TaCo2Ni (R-3m, no. 166); ML-r2SCAN; predicted band gap 0.00 eV
Y2Pd6Sn3 (P-62m, no. 189); ML-r2SCAN; bulk modulus 111 GPa
IrSn/AlN(000-1) metal-semiconductor junction; ML-r2SCAN with HSE06 band edges (remark: this method failed a lab check); electron barrier 3.20 eV
Tl2Pt3SeS3 (C2/c, no. 15), absolute temperature 300 K; ML-r2SCAN+rVV10; isotopically pure lattice thermal conductivity 1.80 W/(m K)
Ca2Pd3CuSn4 (P-4m2, no. 115); ML-r2SCAN; formation energy -0.59 eV/atom
Ir4AgHg3(011) surface (Cmmm, no. 65); ML-r2SCAN; work function 4.64 eV
Sc2Ni3Rh4O12 (I41/amd, no. 141); ML-r2SCAN+U; predicted band gap 1.26 eV
MgHfO3(11-20) surface (R3c, no. 161); ML-r2SCAN; ionization energy 6.77 eV